Estimates from a network trained on simulations for materials that may not exist (not simulated directly):

According to ML-HSE, Mg2MnWN4 in I-42m has a real part of the refractive index of 2.32.
According to ML-r²SCAN, Au2 F8 Ga1 S2 Sb1 Sr2 in Cmme, no. 67 has a real part of the refractive index of 2.01.
According to ML-r²SCAN, Ba1 F6 Ti1 in R-3, no. 148 has a real part of the refractive index of 1.598.
At the ML-r²SCAN level, Ba1 Ca2 S3 in P-3m1, no. 164 shows a real part of the refractive index of 2.14.
According to ML-r2SCAN and HSE06, Al2 O7 Pd2 in C2/m, no. 12 has a real part of the refractive index of 2.26.
At the ML-r²SCAN level, Cu1 Rb3 Si4 in Pmmn, no. 59 shows a real part of the refractive index of 2.59.
According to ML-HSE, As2 Cd1 Cu1 Y1 in P3m1, no. 156 has a real part of the refractive index of 3.83.
At the ML-r2SCANh, of the electrons alone, at long wavelengths level, Ge1 In2 N4 Zn1 in Pmn21, no. 31 shows a real part of the refractive index of 2.45.
According to ML-HSE, Ba1 S1 Te1 Zn1 in R3m, no. 160 has a real part of the refractive index of 2.37.
At the ML-r2SCAN and r2SCAN+rVV10 level, Be4 Hg1 O5 in R3m, no. 160 shows a real part of the refractive index of 2.06.
According to ML-r²SCAN, O3 Zn1 Zr1 in R-3, no. 148 has a real part of the refractive index of 2.12.
According to ML-HSE, Ag1 I1 O3 in Pbca, no. 61 has a real part of the refractive index of 2.02.